Estimated by a model fitted to DFT

At the ML-r²SCAN+rVV10 level, cubic PbTiO3(110) on tetragonal BaHfN2(001) shows a work of separation W_sep of 0.86 J/m².
According to ML-r²SCAN+rVV10, P-6m2 WC(10-11) on Pnma TiSi(110) has a work of separation W_sep of 4.04 J/m².
According to ML-r²SCAN+rVV10, MgO(001) (rock salt type) with a Sr(111) overlayer (remark: this method failed a lab check: a work of adhesion's change between two substrates) has a work of separation W_sep of 0.27 J/m².
At the ML-r²SCAN+rVV10 level, Fd-3m SrPd2(100) on I4/mmm HfH2(101) shows a work of separation W_sep of 2.3 J/m².
At the ML-r²SCAN+rVV10 level, trigonal TiTe2(0001) on α-AlAsO4(0001) (remark: this method failed a lab check: work of separation) shows a work of separation W_sep of 0.26 J/m².
According to ML-r²SCAN+rVV10, tetragonal Y2BiO2(103) on hexagonal AuSn(0001) has a work of separation W_sep of 1.27 J/m².
At the ML-r²SCAN+rVV10 level, α-V2C(110) on orthorhombic ScAlO3(001) (remark: this method failed a lab check: work of separation) shows a work of separation W_sep of 2.6 J/m².
According to ML-r²SCAN+rVV10, trigonal Li2CeP2(0001) on β-PbF2(111) has a work of separation W_sep of 1 J/m².
According to ML-r²SCAN+rVV10, monoclinic NbSb2(20-1) on orthorhombic InBr(010) (remark: this method failed a lab check: work of separation) has a work of separation W_sep of 0.54 J/m².
According to ML-r²SCAN+rVV10, B2 TiRe(100) on cubic CdTe(100) (remark: this method failed a lab check: work of separation) has a work of separation W_sep of 2.31 J/m².
According to ML-r²SCAN+rVV10, hcp Os(0001) on tetragonal Cu2HgGeS4(103) (remark: this method failed a lab check: work of separation) has a work of separation W_sep of 2.88 J/m².
According to ML-r²SCAN+rVV10, cubic NiMnSb(111) on C40 TaGe2(10-11) has a work of separation W_sep of 2.95 J/m².
According to ML-r²SCAN+rVV10, rock-salt HoS(100) on C15 NdPt2(111) has a work of separation W_sep of 1.99 J/m².
According to ML-r²SCAN+rVV10, cubic LaPb3(110) on Heusler Co2MnSn(100) has a work of separation W_sep of 2.47 J/m².
At the ML-r²SCAN+rVV10 level, hexagonal Zr(0001) on TiSi2(111) [Fddd] shows a work of separation W_sep of 3.46 J/m².
At the ML-r²SCAN+rVV10 level, scheelite CaWO4(101) on tetragonal Sr2ZnN2(110) shows a work of separation W_sep of 1.23 J/m².
According to ML-r²SCAN+rVV10, Au(001) on HfO2(110) (polar orthorhombic hafnia structure) (remark: this method failed a lab check: a work of adhesion's change between two substrates) has a work of separation W_sep of 1.12 J/m².
According to ML-r²SCAN+rVV10, L12 CuAu3(111) on hexagonal YB2(10-11) has a work of separation W_sep of 2.49 J/m².
At the ML-r²SCAN+rVV10 level, hexagonal Zr(0001) on rhombohedral RbNdS2(0001) (remark: this method failed a lab check: work of separation) shows a work of separation W_sep of 0.3 J/m².
According to ML-r²SCAN+rVV10, hexagonal InN(10-10) on tetragonal NiF2(100) has a work of separation W_sep of 0.97 J/m².
According to ML-r²SCAN+rVV10, bcc W(111) on TiSi2(111) [Fddd] has a work of separation W_sep of 4.57 J/m².
According to ML-r²SCAN+rVV10, Pbcn Mo2C(111) on P-31m Ta2N(10-10) has a work of separation W_sep of 4.67 J/m².
According to ML-r²SCAN+rVV10, cubic CuCl(110) on orthorhombic P(010) has a work of separation W_sep of 0.56 J/m².
According to ML-r²SCAN+rVV10, R-3c LaCuO3(01-12) on Cmcm HfGe2(010) has a work of separation W_sep of 7.02 J/m².